Machine-learning estimates, not calculations

estimated HSE06 predicts that Ge on Al's site next to Si on O's site in α-Al2O3 (R-3c) has a binding energy of the complex formed via Ge_Al(+1) + Si_O(+4) → Ge_Al–Si_O(+5) of -0.94 eV.
ML-estimated HSE06 gives the nearest-neighbour pair of one K atom in an interstitial position and an extra Cu atom between lattice sites in zinc-blende BN a binding energy (positive if they attract) (between neutral defects) of 2.48 eV.
surrogate HSE06 predicts that Ti on Hf's site next to interstitial K in m-HfO2 has a pair binding energy for a Fermi level at mid-gap of 0.41 eV.
ML-HSE06 predicts that B substituting for C next to an extra, interstitial H atom in diamond has a binding energy for all-neutral constituents of 3.61 eV.
ML-HSE06 predicts that the Al_Ge-Zr_Ge complex in rutile GeO2 has a binding energy of the complex formed via Al_Ge(-1) + Zr_Ge(0) → Al_Ge–Zr_Ge(-1) of 0.03 eV.
ML-HSE06 gives S on O's site next to interstitial C in cubic Y2O3 a binding energy (positive if they attract) (S_O(0) + C_i(-2) → S_O–C_i(-2)) of 0.44 eV.
ML-predicted HSE06 gives the 1NN complex of interstitial K with the Au-on-Ge substitution in zinc-blende SiGe (F-43m) (an ordered alloy) a binding energy for Au_Ge(-1) + K_i(+1) → Au_Ge–K_i(0) of 0.71 eV.
estimated HSE06 predicts that an interstitial H atom next to one W atom in place of a host Zr atom in monoclinic ZrO2 has a binding energy with pair and constituents neutral of 1.61 eV.
ML-estimated HSE06 gives a complex of an extra Co atom between lattice sites and substitutional C on the Si site at nearest-neighbour separation in diamond cubic Si a binding energy with the Fermi level at mid-gap of -0.11 eV.
surrogate HSE06 gives the Sr_Mo substitutional defect in the first coordination shell of one Ta atom in place of a host Mo atom in bulk 2H-MoS2 a stabilization energy of the pair in Sr_Mo(-1) + Ta_Mo(-1) → Sr_Mo–Ta_Mo(-2) of -0.23 eV.
estimated HSE06 gives a complex of carbon at a silicon site and interstitial manganese in 3C-SiC (F-43m) a binding energy of the 0 complex of 1.62 eV.
surrogate HSE06 predicts that the As_Al-N_i pair in wurtzite AlN (P63mc) has a binding energy at E_F = the conduction band's bottom of 0.22 eV.
ML-HSE06 gives C occupying one Ga site and the Ba_Ga substitutional defect on neighbouring sites in hexagonal GaN a binding energy of the complex formed via Ba_Ga(0) + C_Ga(+1) → Ba_Ga–C_Ga(+1) of 1.6 eV.
ML-estimated HSE06 gives Li on Ga's site next to Mg on Ga's site in zinc-blende GaAs a binding energy of the neutral pair of 0.28 eV.
estimated HSE06 gives an interstitial Li atom and a single K atom replacing Hf on neighbouring sites in Hf0.5Zr0.5O2 in hafnia's polar orthorhombic form, with Hf and Zr in alternate (001) planes a binding energy of the +1 complex of 0.39 eV.
ML-estimated HSE06 gives Cr at an interstitial site and one H atom in an interstitial position side by side in β-Ga2O3 a binding energy at E_F = the host's own trapped hole's level of -0.9 eV.